Estimated by a model fitted to DFT

| Compound | Theory | Remark | Work of separation [J/m^2] |
|---|---|---|---|
| Pt3Sn(111) coating on MgB2(10−11) (aluminium diboride type) | surrogate r2SCAN+rVV10 | this method has passed no lab check, and failed one on pairs that react | 2.88 |
| Cr3C2(101) deposited on HfB2(0001) | surrogate r2SCAN+rVV10 | - | 5.51 |
| Cr(110) on BeO(10−10) (wurtzite structure) | surrogate r2SCAN+rVV10 | this method failed a lab check: a work of adhesion's change between two substrates | 1.4 |
| I41md TaAs(101) on R-3m Bi(01-12) | surrogate r2SCAN+rVV10 | - | 1.61 |
| P63/mmc NiSb(10-11) on R3c BaB2O4(11-20) | surrogate r2SCAN+rVV10 | this method failed a lab check: work of separation | 0.9 |
| TiSi(001) deposited on CdGeAs2(110) | surrogate r2SCAN+rVV10 | this method failed a lab check: work of separation | 1.58 |
| HfRu(100) deposited on AgCd2GaS4(100) | surrogate r2SCAN+rVV10 | this method failed a lab check: work of separation | 2.66 |
| Cu(100) deposited on SiS2(010) | surrogate r2SCAN+rVV10 | this method failed a lab check: work of separation | 0.53 |
| IrSi(011) deposited on Ti3Al(10-10) | surrogate r2SCAN+rVV10 | - | 4.07 |
| NaF(100) deposited on AgGaS2(101) | surrogate r2SCAN+rVV10 | - | 0.27 |
| P6/mmm TaB2(10-12) on F-43m LiAlSi(110) | surrogate r2SCAN+rVV10 | this method failed a lab check: work of separation | 2.49 |
| HfSi2(010) deposited on ZrSiSe(001) | surrogate r2SCAN+rVV10 | - | 2.05 |
| Fm-3m Ag(111) on Fm-3m Pt(100) | surrogate r2SCAN+rVV10 | - | 3.21 |
| Fm-3m PbTe(111) on F-43m ZnSe(111)B | surrogate r2SCAN+rVV10 | - | 0.66 |
| YScO3(100) deposited on YPtSb(110) | surrogate r2SCAN+rVV10 | - | 1.25 |
| Al(111) deposited on TaNi2(112) | surrogate r2SCAN+rVV10 | - | 4.46 |
| Fm-3m Ac(100) on C2/m CuAl(001) | surrogate r2SCAN+rVV10 | - | 2.68 |
| ScRh3(100) deposited on NiAl(110) | surrogate r2SCAN+rVV10 | - | 4.36 |
| Bi(0001) deposited on Ag(100) | surrogate r2SCAN+rVV10 | - | 1.02 |
| Cr3C2(001) deposited on YIr2(100) | surrogate r2SCAN+rVV10 | - | 4.46 |
| P42/mnm TiO2(100) on F-43m LuNiSb(110) | surrogate r2SCAN+rVV10 | - | 1.59 |
| Ti2O(0001) deposited on InGaO3(0001) | surrogate r2SCAN+rVV10 | this method failed a lab check: work of separation | 4.47 |
| PtSi(100) deposited on Pt2Ge3(100) | surrogate r2SCAN+rVV10 | - | 2.86 |
| Fm-3m Ca(111) on I4/m Ti5Se4(110) | surrogate r2SCAN+rVV10 | - | 1.2 |